Estimates from a network trained on simulations for known or invented materials:

Compound & Functional & Remark & Ideal work of separation with unrelaxed surfaces [J m⁻²] \\
\hline
a-HfO2–RhTa interface & ML-r²SCAN & a learned potential made the glass & 2.95 \\
a-SiO2–Ru3Ni interface & ML-r²SCAN & a learned potential made the glass & 0.82 \\
a-HfO2–crystalline Hf3NbN4 interface & ML-r²SCAN & a learned potential made the glass & 2.57 \\
a-ZrO2–crystalline TiPd interface & ML-r²SCAN & a learned potential made the glass & 3.81 \\
a-ZrO2–BaLa interface & ML-r²SCAN & a learned potential made the glass & 3.13 \\
a-SiO2–AlSi3 interface & ML-r²SCAN & a learned potential made the glass & 1.11 \\
a-Al2O3–Ga3Sr interface & ML-r²SCAN & a learned potential made the glass & 1.50 \\
a-HfO2–crystalline Cd3Al interface & ML-r²SCAN & a learned potential made the glass & 1.12 \\
a-ZrO2–crystalline Mo3Ru interface, interfacial oxygen 2 nm⁻² & ML-r²SCAN & a learned potential made the glass & 3.04 \\
a-HfO2–Ca3Mo interface, interfacial oxygen 4.5 nm⁻² & ML-r²SCAN & a learned potential made the glass & 3.09 \\
W3Cu on amorphous HfO2 & ML-r²SCAN & a learned potential made the glass & 2.38 \\
a-ZrO2–Cu3Al interface & ML-r²SCAN & a learned potential made the glass & 1.54 \\
a-SiO2–HfW interface & ML-r²SCAN & a learned potential made the glass & 3.05 \\
a-ZrO2–crystalline HfTa interface & ML-r²SCAN & a learned potential made the glass & 4.24 \\
a-ZrO2–crystalline Nb3HfC4 interface & ML-r²SCAN & a learned potential made the glass & 1.91 \\
a-HfO2–Au3Ta interface & ML-r²SCAN & a learned potential made the glass & 1.01 \\
crystalline TiAlN2 on amorphous SiO2 & ML-r²SCAN & a learned potential made the glass & 1.21 \\
IrOs on amorphous Al2O3 with 7 O/nm² between them & ML-r²SCAN & a learned potential made the glass & 1.46 \\
a-HfSiO4–largely disordered Pt3Zr interface, interfacial oxygen 2 nm⁻² & ML-r²SCAN & a learned potential made the glass & 2.43 \\
a-SiO2–TlOs interface & ML-r²SCAN & a learned potential made the glass & 0.12 \\
largely disordered Sr3Ir on amorphous ZrO2 & ML-r²SCAN & a learned potential made the glass & 3.27 \\
a-HfO2–crystalline NiTa interface & ML-r²SCAN & a learned potential made the glass & 3.38 \\
Zn3Hf on amorphous ZrO2 & ML-r²SCAN & a learned potential made the glass & 1.81 \\
a-SiO2–crystalline Hf3TiC4 interface & ML-r²SCAN & a learned potential made the glass & 1.02 \\